# ML estimates for possibly hypothetical materials

We ran ML-r²SCAN on Na on α-Ga2O3(0001) and found that its interface energy is -2.2 J/m².
We ran ML-r²SCAN on c-BN(110) covered by TiRe and found that its interface energy is 3.1 J/m².